To the reader: each result here is what a machine-learned model estimates the named functional would give, not a calculation or measurement. Some random noise has been added.

Modelling interstitial Zn located at the silicon (111)/LaCu₂ boundary (remark: an idealized interface) with ML-estimated r2SCAN, one finds that the segregation energy (final minus initial energy as the dopant leaves the semiconductor interior for the best interface site) is -2.0 eV.
Property: dopant segregation energy (positive if the dopant prefers the semiconductor interior to every interface site); system: the Ga-on-Ge substitution located at the germanium (100)/lanthanum boundary (remark: an idealized interface); ML-estimated r2SCAN value: -0.7 eV.
The ML-estimated HSE06 data give the complex binding energy (> 0 is attractive) for neutral defects for the In$_{\mathrm{Si}}$-Re$_{\mathrm{Si}}$ complex in diamond cubic Si as -0.04 eV.
For a system consisting of a single Zr interstitial at the a-Al₀.₆Hf₀.₄O₁.₇/SiGe (100) interface (remark: an idealized interface; a learned potential made the glass), the ML-estimated r2SCAN segregation energy (minimum dopant energy over interface sites minus its energy within the semiconductor) is -4.1 eV.
The ML-estimated HSE06 incremental binding energy (separate cluster and interstitial minus the combined complex, all neutral) for the complex formed when one Mn atom in an interstitial position joins the vacancy-centred SnV cluster in diamond-cubic germanium (Fd-3m, #227) is 3.13 eV.
With the ML-estimated r2SCAN functional, the interfacial segregation energy for Ga on a host lattice site at the buried interface of cobalt-covered silicon (100) (remark: an idealized interface) works out to -1.5 eV.
What does ML-estimated HSE06 give for the binding energy (positive if they attract) (between neutral defects) of Ta incorporated on the In sublattice neighboring Sb incorporated on the O sublattice in bixbyite In₂O₃ (Ia-3, No. 206)? -0.51 eV.
For the relaxed adhesion energy (work per area to split the interface, minimized over which surface keeps the impurity) for indium (101) on C49-type zirconium disilicide (001) with an amount of Cr equivalent to 0.55 ML between them (remark: not checked against measurements), the ML-estimated r2SCAN value is about 1.75 J m⁻².
In ML-estimated r2SCAN, the dopant segregation energy associated with a substitutional Se atom at the palladium/SiGe (110) interface (remark: an idealized interface) is about -1.91 eV.
For a substitutional vanadium impurity at the germanium site next to a substitutional boron impurity at the germanium site in zinc-blende SiGe (F4̄3m, ordered alloy structure), the binding energy (energy cost of separating the pair) for neutral pair from neutral constituents expected from ML-estimated HSE06 is 1.1 eV.
